## glassy (Y<sub>2</sub>O<sub>3</sub>)<sub>0.34</sub>(SiO<sub>2</sub>)<sub>0.44</sub>(Al<sub>2</sub>O<sub>3</sub>)<sub>0.078</sub>(TiO<sub>2</sub>)<sub>0.142</sub>
an ML model of a learned potential results
specific mass: 4.01 g cm⁻³